Machine-learning estimates, not calculations

Task: estimate the estimated r2SCAN+rVV10 result for a B₁₃C₂(011̄5) [R3̄m]/Na₂PtO₂(011) [Immm] junction (remark: this method failed a lab check: work of separation).
Answer: work of interfacial separation 1.3 J m⁻²

Task: estimate the estimated r2SCAN+rVV10 result for In(101) on TaN-ended TaN(10−11) (tungsten carbide structure) (remark: this method has passed no lab check, and failed one on pairs that react).
Answer: work of separation (WoS) 2.1 J m⁻²

Task: estimate the estimated r2SCAN+rVV10 result for a Mn₃Ga(001) [I4/mmm]/LaCuO₃(011̄2) [R3̄c] junction.
Answer: work of interfacial separation 5.6 J m⁻²

Task: estimate the estimated r2SCAN+rVV10 result for a ZnSe(100) [F4̄3m]/Cu₃NbS₄(100) [P4̄3m] junction.
Answer: work of interfacial separation 1 J m⁻²